Machine-learning estimates, not calculations

{"formula": "CuAu-type InGaAs2", "case": "F_i defect in the first coordination shell of an interstitial O atom, an ordered alloy", "xc": "surrogate HSE06", "binding energy for all-neutral constituents [eV]": 0.42}
{"formula": "alpha-Al2O3", "sg": "R-3c", "case": "Be_Al-H_i complex", "xc": "estimated HSE06", "fixed-charge binding energy (q = +1) [eV]": 0.68}
{"formula": "anatase TiO2", "sg": "I41/amd", "case": "Ta_Ti-Cu_i pair", "xc": "ML-estimated HSE06", "binding energy of the +4 complex [eV]": -0.26}
{"formula": "Hf0.5Zr0.5O2 in hafnia's polar orthorhombic form, with Hf and Zr in alternate (001) planes", "case": "W on Hf's site next to interstitial Be", "xc": "estimated HSE06", "binding energy (positive if they attract) (Fermi level at mid-gap) [eV]": -0.14}
{"formula": "orthorhombic Si2N2O", "case": "N on the O site paired with Ti substituting for Si", "xc": "surrogate HSE06", "binding energy (positive if they attract) (N_O(-1) + Ti_Si(-1) → N_O–Ti_Si(-2)) [eV]": -1.1}
{"formula": "c-elemental silicon", "case": "silicon self-interstitial next to a vanadium interstitial defect", "xc": "ML-estimated HSE06", "binding energy (positive if they attract) (Si_i(0) + vanadium_i(+1) → Si_i–vanadium_i(+1)) [eV]": 2.25}
{"formula": "β-Ga2O3", "case": "first-neighbour pair formed by S at a site normally held by O and the Re_Ga substitutional defect", "xc": "estimated HSE06", "complex binding energy, Re_Ga(+2) + S_O(0) → Re_Ga–S_O(+2) [eV]": -0.17}
{"formula": "monoclinic HfO2", "sg": "P21/c", "case": "nearest-neighbor pair of interstitial Cr and Sn in place of one Hf atom", "xc": "estimated HSE06", "defect-pair binding energy for Sn_Hf(0) + Cr_i(+4) → Sn_Hf–Cr_i(+4) [eV]": 0.27}